Approximate values from a learned model for materials that may not exist (not first-principles results)

Q: What does ML-r²SCAN give for a-Zr31.3Mg3.1O65.6 (remark: a learned potential made the glass)?
A: The DC dielectric constant is 23.5.

Task: estimate the ML-PBEsol result for tetragonal Cu8Rh4Sc (I4/mmm).
Answer: electrical resistivity at 300 K 14.6 micro-ohm cm

Task: estimate the ML-r2SCAN+rVV10 with HSE06 band edges result for the Os(0001)–shcherbinaite-structured V2O5(001) interface.
Answer: n-type barrier height 0.47 eV

Task: estimate the ML-HSE06 + SOC result for an InAlP (93.75% In)/In0.0625Al0.75Ga0.1875As heterostructure on GaAs(110) (remark: this method failed a lab check).
Answer: band offset VBM(In0.9375Al0.0625P) − VBM(In0.0625Al0.75Ga0.1875As) 0.07 eV

Q: What does ML-HSE06 give for a-Si16.9Ta14.4Mg4.7O42.9N21.1 (remark: a learned potential made the glass)?
A: The predicted bandgap with tail states is 3.44 eV.

Q: What does ML-r2SCAN+rVV10 with HSE06 band edges give for interstitial H in MgGeTe2 (R-3m) (in the growth that favours it most) (remark: further charges may be stable)?
A: The formation energy with the Fermi level at midgap is 1.62 eV.

Task: estimate the ML-r²SCAN result for orthorhombic CsMoN2 (Pbcm).
Answer: rigidity modulus 22.4 GPa

Q: What does ML-r2SCAN+rVV10 give for ZrS2 monolayer supported on IrTe2?
A: The unrelaxed W_sep is 0.28 J m⁻².

Q: What does an ML model of the study of adsorption in HSE06 (starting from r2SCAN's structures) give for a (1 1 1) slab of cubic LiMg2Sn (Fm-3m)?
A: The Cl adsorption energy (HSE06) is -2.14 eV.

Task: estimate the ML-r²SCAN result for TiNbB4 (P6/mmm).
Answer: rigidity modulus 247 GPa

Task: estimate the ML-r²SCAN result for ZrScZn3Ni3 (C2/m).
Answer: electrical resistivity at 300 K 28.6 micro-ohm cm

Task: estimate the ML-r2SCANh result for rhombohedral N3O11P2Sc7 (R-3).
Answer: predicted electronic band gap 4.00 eV